Crystal	Theory	Remark	Estimated Tauc gap [eV]
a-Zr0.36Al0.33Pb0.31O1.52	ML-r2SCAN with HSE06's shift	a learned potential made the glass; this method failed a lab check	3.69
a-S0.64Ge0.21Te0.15	ML-r2SCAN with HSE06's shift	a learned potential made the glass; this method failed a lab check	1.64
a-Si0.61Sr0.26Ti0.13O1.74	ML-r2SCAN with HSE06's shift	a learned potential made the glass; this method failed a lab check	4.60
a-B0.53Te0.26Sb0.12As0.09	ML-r2SCAN with HSE06's shift	a learned potential made the glass; this method failed a lab check	1.35